Surrogate-model predictions

tetragonal CuAu(110) on a cubic ZrC(100) substrate by surrogate r2SCAN+rVV10 → ideal work of separation 2.1 J m⁻²
hexagonal Co(0001) on an orthorhombic Pd7Se4(010) substrate by surrogate r2SCAN+rVV10 → ideal work of separation 2.7 J m⁻²
cubic CoSi2(110) on an α-W(110) substrate by surrogate r2SCAN+rVV10 → ideal work of separation 4.8 J m⁻²
CsCl-type NdZn(100) on a trigonal CaMg2As2(0001) substrate by surrogate r2SCAN+rVV10 (remark: this method failed a lab check: work of separation) → ideal work of separation 1.4 J m⁻²